Approximate values from a learned model for known or invented materials (not calculations)

With ML-HSE06 + spin-orbit coupling, we obtain for the In0.375Ga0.625P0.125Sb0.875–Al0.875Ga0.125As0.4375Sb0.5625 heterointerface on GaSb(001) (remark: this method failed a lab check) a band offset VBM(In0.375Ga0.625P0.125Sb0.875) − VBM(Al0.875Ga0.125As0.4375Sb0.5625) of 0.51 eV.
With ML-HSE06 + spin-orbit coupling, we obtain for MgSe0.0625Te0.9375/CdTe on CdTe(001) (remark: this method failed a lab check) a band offset VBM(MgSe0.0625Te0.9375) − VBM(CdTe) of -0.64 eV.
Calculations on the In0.375Ga0.625As0.125N0.875–Cd0.625Zn0.375Te heterointerface on CdTe(001) with ML-HSE06 + spin-orbit coupling (remark: this method failed a lab check) yield a band offset VBM(In0.375Ga0.625As0.125N0.875) − VBM(Zn0.375Cd0.625Te) of 0.11 eV.
With ML-HSE06 + spin-orbit coupling, we obtain for the In0.1875Ga0.8125As0.3125Sb0.6875–Al0.875In0.125Sb heterointerface on InP(001) (remark: this method failed a lab check) a band offset VBM(In0.1875Ga0.8125As0.3125Sb0.6875) − VBM(In0.125Al0.875Sb) of 0.15 eV.
With ML-HSE06 + spin-orbit coupling, we obtain for the Ge0.9375Si0.0625–Ge0.5625Si0.4375 heterointerface on Si0.5Ge0.5(001) (remark: this method failed a lab check) a band offset VBM(Si0.0625Ge0.9375) − VBM(Si0.4375Ge0.5625) of 0.40 eV.
With ML-HSE06 + spin-orbit coupling, we obtain for the Al0.5625Ga0.4375As0.5Sb0.5–Hg0.375Zn0.125Mg0.5S heterointerface on AlP0.8125Sb0.1875(001) (remark: this method failed a lab check) a band offset VBM(Al0.5625Ga0.4375As0.5Sb0.5) − VBM(Hg0.375Zn0.125Mg0.5S) of 1.84 eV.
Calculations on the Ge–Hg0.4375Zn0.4375Cd0.125S heterointerface on Si(110) with ML-HSE06 + spin-orbit coupling (remark: this method failed a lab check) yield a band offset VBM(Ge) − VBM(Hg0.4375Zn0.4375Cd0.125S) of 1.58 eV.
With ML-HSE06 + spin-orbit coupling, we obtain for the Ga0.125In0.875As–Al0.4375In0.5625As heterointerface on In0.625Al0.375As(001) (remark: this method failed a lab check) a band offset VBM(In0.875Ga0.125As) − VBM(In0.5625Al0.4375As) of 0.30 eV.
With ML-HSE06 + spin-orbit coupling, we obtain for the AlP–Sn0.0625Si0.9375 heterointerface on Ge(110) (remark: this method failed a lab check) a band offset VBM(AlP) − VBM(Si0.9375Sn0.0625) of -0.95 eV.
With ML-HSE06 + spin-orbit coupling, we obtain for the Cd0.625Zn0.375Se–GaSb heterointerface on InP(001) (remark: this method failed a lab check) a band offset VBM(Zn0.375Cd0.625Se) − VBM(GaSb) of -1.65 eV.
Calculations on the Ga0.75In0.25As–Al0.5In0.5P heterointerface on GaAs(001) with ML-HSE06 + spin-orbit coupling (remark: this method failed a lab check) yield a band offset VBM(In0.25Ga0.75As) − VBM(In0.5Al0.5P) of 0.87 eV.
With ML-HSE06 + spin-orbit coupling, we obtain for the Ga0.8125Al0.1875As–Ge0.0625Si0.9375 heterointerface on GaAs(110) (remark: this method failed a lab check) a band offset VBM(Al0.1875Ga0.8125As) − VBM(Si0.9375Ge0.0625) of -0.07 eV.